These calculated values have been blurred a little, so none is exact.

For reference, the approximate r²SCAN+rVV10 with HSE06 band edges electron barrier from the lower sheet into the upper for a bilayer with GaGeTe on top of phosphorene is about -0.03 eV.
Applied to C on O's site next to N on O's site in HfZrO4 (Pc, an ordered alloy) (remark: C_O–N_O(+5) may not be converged; a level of C_O–N_O may be missing), approximate r²SCAN gives the metastable transition level above valence band (+5/+4) as about 2.5 eV.
For the valence offset (film less substrate) of ZrO2(111) [Fm-3m] deposited on Sr2PdO3(001) [Immm], approximate r²SCAN+rVV10 with HSE06 band edges yields about -1.58 eV.
Note on the interface between Hf and BeTe(001) (remark: this method failed a lab check: a barrier's change between two contacts on one III–V crystal; this method failed a lab check: a barrier's change between two nitrides or other such compounds on Si or Ge): electron barrier with approximate r²SCAN with HSE06 band edges is about 1.36 eV.
Method: approximate r²SCAN with HSE06 band edges; property: hole barrier; structure: a PtV gate on a-SiO2 (remark: a learned potential made the glass; doubtful); value: about 5.00 eV.
